Surrogate-model predictions

Formula & Case & Theory & Result \\
\hline
4H-SiC & 1NN complex of one Li atom in an interstitial position with a single Ge atom replacing Si & ML-estimated HSE06 & neutral binding energy 0.12 eV \\
monoclinic HfO2 & Cd_Hf substitution paired with a Ti atom occupying a Hf site & ML-HSE06 & complex binding energy for total charge +1 0.31 eV \\
quartz-type GeO2 & nearest-neighbour pair of substitutional S on the O site and an interstitial H atom & estimated HSE06 & binding energy with the Fermi level at the conduction band's bottom 0.6 eV \\
wurtzite AlN & O occupying one N site and the Fe_Al substitutional defect side by side & ML-HSE06 & neutral binding energy 3.11 eV \\